Machine-learning estimates, not calculations

formula  method  remark  ideal work of separation (W_sep) [J m⁻²]
Li₂Se(110) [Fm3̄m] grown on RuIn₃(101) [P4₂/mnm]  estimated r²SCAN+rVV10  -  0.79
Fm-3m TaC(100) on Pnma NdBO3(101)  estimated r²SCAN+rVV10  this method failed a lab check: work of separation  0.74
In(101) [I4/mmm] grown on ZrS(001) [P4/nmm]  estimated r²SCAN+rVV10  -  0.66
AcH₂(110) [Fm3̄m] grown on Sr(0001) [P6₃/mmc]  estimated r²SCAN+rVV10  -  0.87